A fitted model's guesses for possibly hypothetical materials (not first-principles results):

ML-r2SCAN run on tetragonal ordered Na₀.₂₅Li₀.₇₅AcO₂ in I4̄, tetragonal finished: optical dielectric constant = 3.95
ML-HSE06 on a learned potential's paths run on cubic Ba₆ZrO₈ in Fm3̄m, cubic, V_O migration, ion charge: -2, path: the easiest finished: migration barrier = 1.10 eV
ML-r2SCAN run on monoclinic Y₂MoN₃ in C2/m, monoclinic finished: G-modulus = 136 GPa
an ML model of a dielectric-dependent hybrid+SOC run on Sr0.5Pb0.5Zr0.75Hf0.25O3/YInO3 on LaIn0.25Y0.75O3(001) (remark: this method failed a lab check) finished: band offset CBM(second layer) − CBM(first layer) = -0.22 eV
ML-r2SCAN run on monoclinic Gd₂TiO₅ in P2₁/c, monoclinic, neutral O vacancy, at the O-rich extreme finished: E_form = 6.03 eV
ML-r2SCAN run on TlIn3(BO3)4 in R-3c, at 300 K finished: phonon thermal conductivity of the isotopically pure crystal = 6.5 W m-1 K-1
ML-r2SCAN run on orthorhombic LuCuO₃ in Pnma, orthorhombic finished: hole effective mass = 2.95 mₑ
ML-r2SCAN run on monoclinic Mg₄MnN₃ in P2/c, monoclinic, neutral Mn vacancy, at the Mn-rich extreme finished: E_form = 2.23 eV
ML-r2SCAN+rVV10 run on orthorhombic GaOs₂SiC in Cmcm, orthorhombic, (001) facet finished: specific surface energy = 2.15 J m⁻²
ML-r2SCAN+rVV10 with HSE06 band edges run on Ba₂PCl(0001) [R3̄m] on CsICl₂(011̄2) [R3̄m] finished: band offset VBM(film) − VBM(substrate) = 2.01 eV
ML-r2SCAN+rVV10 run on amorphous Ge14Se66Te20 (remark: a learned potential made the glass) finished: Young modulus = 14.6 GPa
ML-r2SCAN run on tetragonal Pd₂SiSe₄ in I4/m, tetragonal finished: hole effective mass = 1.18 mₑ
ML-r2SCAN with HSE06's shift run on amorphous Li₀.₄₄Si₀.₄₄Ta₀.₁₂Ox (remark: a learned potential made the glass; this method failed a lab check) finished: predicted band gap energy by the Tauc method = 5.50 eV
ML-r2SCAN run on CuAsS2 in Pnma, (103) surface finished: specific surface energy = 0.29 J m⁻²
ML-r2SCAN run on PaNiO3 in P1 finished: formation energy per atom = -2.77 eV atom⁻¹
ML-r2SCAN run on monoclinic SrCa₂AsSe₄ in Cm, monoclinic, (001) facet finished: specific surface energy = 0.34 J m⁻²
ML-r2SCAN+U run on Nd3AlO6 in P-6m2, at 300 K finished: phonon thermal conductivity of the isotopically pure crystal = 4.3 W m-1 K-1
ML-r2SCAN+rVV10 with HSE06 band edges run on Ga(010)/TiS₃ monolayer (remark: this method failed a lab check) finished: n-SBH = 0.18 eV
ML-r2SCAN+rVV10 run on triclinic Ta₂WMo₂O₁₄ in P1̄, triclinic finished: predicted energy gap = 2.28 eV
ML-r2SCAN run on amorphous Ni–Cu–Si–P (44 at.% Ni, 39 at.% Cu, 9 at.% Si and 8 at.% P) (remark: a learned potential made the glass) finished: energy of formation from the elements = -0.15 eV atom⁻¹
an ML model of the study of adsorption in HSE06 (starting from r2SCAN's structures) run on BeSnAs2 in I-42d, (116) surface finished: E_ads(H) from HSE06 = -0.33 eV
ML-r2SCAN+rVV10 run on VTe₂/PdS₂ monolayer finished: unrelaxed W_sep = 0.29 J m⁻²
an ML model of the study of adsorption in HSE06+D4 (starting from r2SCAN's structures) run on hexagonal PdTa₄S₈ in P6₃/mmc, hexagonal, (101̄0) facet finished: adsorption energy ΔE_H calculated with HSE06+D4 = -0.99 eV
ML-HSE06 run on wurtzite-stannite Ag₂ZnSiS₄, Si vacancy (remark: further charges may be stable) finished: (0/+1) CTL above the VBM = 0.75 eV
ML-r2SCAN run on Be₃Si gate on amorphous HfO₂, with 7 O/nm² at the interface (remark: a learned potential made the glass) finished: rigid work of separation = 3.83 J m⁻²
ML-r2SCAN with HSE06 band edges run on Ca3CdTe4 in P-43m, Cd vacancy (remark: further charges may be stable) finished: (-1/0) CTL above the VBM = 1.05 eV
ML-r2SCAN and HSE06 run on Mg2IrO5 in Pnma finished: optical dielectric constant = 6.72
ML-r2SCAN+rVV10 run on Cu(111) bonded to YB-terminated YB₂(112̄1) (aluminium diboride structure) (remark: this method failed a lab check) finished: work of separation W_sep = 2.90 J m⁻²
ML-r2SCAN run on rhombohedral Ba₂SrAs₂O₈ in R3̄m, rhombohedral finished: electron effective mass = 0.43 mₑ
ML-HSE06 run on Mg2SnPO6 in P1 finished: optical dielectric constant = 3.40
ML-r2SCAN with hybrid band edges run on amorphous Lu₂Zr₂O₇/3C-SiC stack (remark: a learned potential made the glass; this method failed a lab check) finished: band offset CBM(insulator) − CBM(semiconductor) = 2.57 eV
ML-r2SCAN run on orthorhombic Mg₂₄Sc₂Ga₉SnPt₁₂ in Pmm2, orthorhombic finished: intraband plasma frequency = 3.80 eV